These calculated values have been blurred a little, so none is exact.

In approximate r2SCAN, the segregation energy (from the interior of GaN) associated with interfacial N-site C in the Al0.25Ga0.75N/GaN(0001) heterostructure (impurity sheet density 2.85×10¹⁴ cm⁻²) is 0.0 eV.
The hole barrier from the lower sheet into the upper for a vertical WS2/HgI2 heterostructure of monolayers (remark: this method failed a lab check: barrier for holes), according to approximate r2SCAN+rVV10 with HSE06 band edges, is about -0.3 eV.
For a La–Zr defect pair (La_Hf–Zr_Hf) in orthorhombic HfO2 (Pca21), approximate HSE06 gives the transition level above valence band (0/-1) as about 0.9 eV.
The predicted binding energy (positive if they attract) (between neutral defects) for C on N's site next to Fe on Ga's site in wurtzite GaN (P63mc), using approximate HSE06, is 0.89 eV.
The electron barrier from the lower sheet into the upper for a vertical TeO2/BiOI heterostructure of monolayers, according to approximate r2SCAN+rVV10 with HSE06 band edges, is about 2.06 eV.
If you need the binding energy (positive if they attract) (between neutral defects) for a F–H defect pair (F_O–H_i) in wurtzite BeO (P63mc), approximate HSE06 gives 5.3 eV.
Density functional theory with approximate r2SCAN puts the metastable transition level above valence band (0/-1) for interstitial H in hexagonal La2O3 (P-3m1) at 1.25 eV.
Next is InGaAs2(001) covered by V (remark: this method failed a lab check: a barrier's change between two contacts on one III–V crystal; this method failed a lab check: a barrier's change between two nitrides or other such compounds on Si or Ge), where approximate r2SCAN with HSE06 band edges puts the hole barrier at about 0.48 eV.
Checked the approximate r2SCAN metastable transition level above valence band (+2/+1) for a C–Cl defect pair (C_O–Cl_O) in monoclinic Ga2O3 and got 0.39 eV.
The approximate HSE06 with spin–orbit coupling hole barrier from the first layer into the second for the AlAsSb (62.5% Sb)/CdS0.5Se0.4375Te0.0625 interface, pseudomorphic on InP(110) is about 1.20 eV.
Approximate HSE06 binding energy (positive if they attract) (between neutral defects) for an Al–vacancy defect pair (Al_Hf–V_O) in polar orthorhombic HfO2 (Pca21): about 3.62 eV.
Note on Mg on Ga's site next to a vacancy of Ga in beta-Ga2O3 (C2/m) (remark: Mg_Ga–v_Ga(-1) has rearranged away from the named sites; Mg_Ga–v_Ga can rearrange into a lower defect): transition level above valence band (-1/-2) with approximate PBE0 is about 2.11 eV.
With the approximate r2SCAN+rVV10 with HSE06 band edges functional, the electron barrier for an Ir2Si(010) [Pnma] contact on TaON(100) [P21/c] (remark: this method failed a lab check: a barrier's change between two metals on one substrate) works out to 0.5 eV.
Using approximate r2SCAN+rVV10, we find that the work of separation for a film of CaF2(111) [Fm-3m] on Sb2Te2Se(0001) [R-3m] is about 0.47 J/m².
